Approximate values from a learned model for known or invented materials (not first-principles results)

We ran ML-HSE06 on In_B in B6 O18 Sr7 Zr1 (R-3) (remark: further charges may be stable) and found that its (+1/0) CTL above the VBM is 1.16 eV.